Machine-learning estimates, not calculations

Q: What does ML-r²SCAN+rVV10 give for Pmmn TaNi3(010) on Pnma YF3(010) (remark: this method failed a lab check: work of separation)?
A: The separation work is 0.93 J m⁻².

Task: estimate the ML-r²SCAN+rVV10 result for Cmcm YGe(111) on Fm-3m Li3Sb(100) (remark: this method failed a lab check: work of separation).
Answer: separation work 1.25 J m⁻²

Q: What does ML-r²SCAN+rVV10 give for Fm-3m La(100) on Pm-3m LuMg(100)?
A: The separation work is 2.31 J m⁻².

Q: What does ML-r²SCAN+rVV10 give for Cmcm zirconium digermanide (001)/R-3m RbErS2(10-14) (remark: this method failed a lab check: work of separation)?
A: The separation work is 0.66 J m⁻².